Surrogate-model predictions

{"formula": "monoclinic ZrO2", "case": "K on the Zr site beside Ba on the Zr site", "xc": "surrogate HSE06", "binding energy (positive if they attract) (Ba_Zr(0) + K_Zr(-1) → Ba_Zr–K_Zr(-1)) [eV]": 1.86}
{"formula": "4H-SiC", "case": "first-neighbour pair formed by the Li interstitial and a single Cu atom replacing C", "xc": "surrogate HSE06", "binding energy of the -2 complex [eV]": 2.35}
{"formula": "zinc-blende GaAs", "case": "substitutional Al on the Ga sublattice paired with a Si atom occupying an As site", "xc": "ML-HSE06", "binding energy (positive if they attract) (Al_Ga(0) + Si_As(-1) → Al_Ga–Si_As(-1)) [eV]": -0.1}
{"formula": "wurtzite ZnO", "case": "complex of Fe on the Zn site and N substituting for O", "xc": "ML-HSE06", "pair binding energy at total charge 0 [eV]": 1.13}
{"formula": "β-Si3N4", "case": "Zr-on-Si substitution as a nearest neighbour of the Hf-on-Si substitution", "xc": "ML-predicted HSE06", "reaction energy gain for Hf_Si(-1) + Zr_Si(-1) → Hf_Si–Zr_Si(-2) [eV]": 0.43}
{"formula": "θ-Al2O3", "case": "nearest-neighbor pair of a Zr_Al substitution and a Be_Al substitution", "xc": "surrogate HSE06", "charge-neutral pair binding energy [eV]": 5.06}
{"formula": "bixbyite Sc2O3", "case": "Zr_Sc-Be_i pair", "xc": "estimated HSE06", "binding energy evaluated at mid-gap [eV]": -0.47}
{"formula": "ferroelectric orthorhombic HfO2", "case": "nearest-neighbor pair of interstitial Li and a Zr_Hf substitution", "xc": "surrogate HSE06", "binding energy (positive if they attract) (Zr_Hf(0) + Li_i(0) → Zr_Hf–Li_i(0)) [eV]": 0.29}